Estimated by a model fitted to DFT

formula  method  remark  work of separation [J/m²]
cubic NdCd (100) on top of tetragonal Ta<sub>2</sub>B (101)  ML-r2SCAN+rVV10  -  3.31
orthorhombic Sr<sub>3</sub>SiO (100) on top of cubic ZnSe (110)  ML-r2SCAN+rVV10  -  1.25
tetragonal MnIr (101) on top of tetragonal ZnCN<sub>2</sub> (100)  ML-r2SCAN+rVV10  this method failed a lab check: work of separation  1.28
Pm-3m SrMg(110) on Fd-3m C(100)  ML-r2SCAN+rVV10  this method failed a lab check: work of separation  3.25
tetragonal Hf<sub>3</sub>Ge<sub>2</sub> (111) on top of hexagonal GaN (10-10)  ML-r2SCAN+rVV10  this method failed a lab check: work of separation  3.02
cubic MgO (100) on top of tetragonal BaCu<sub>2</sub>O<sub>2</sub> (001)  ML-r2SCAN+rVV10  -  0.83
hexagonal HfB<sub>2</sub> (11-20) on top of cubic RuAl (100)  ML-r2SCAN+rVV10  -  6.34
cubic Mo (111) on top of cubic CaF<sub>2</sub> (111)  ML-r2SCAN+rVV10  this method failed a lab check: work of separation  0.73
cubic NdB<sub>6</sub> (111) on top of cubic Xe (100)  ML-r2SCAN+rVV10  this method failed a lab check: work of separation  0.2
hexagonal MoS<sub>2</sub> (0001) on top of hexagonal CuScO<sub>2</sub> (10-10)  ML-r2SCAN+rVV10  -  0.41
cubic Co<sub>2</sub>MnAl (100) on top of orthorhombic LaOS (201)  ML-r2SCAN+rVV10  this method failed a lab check: work of separation  1.86
trigonal SiO<sub>2</sub> (01-11) on top of orthorhombic NdScO<sub>3</sub> (100)  ML-r2SCAN+rVV10  -  2.42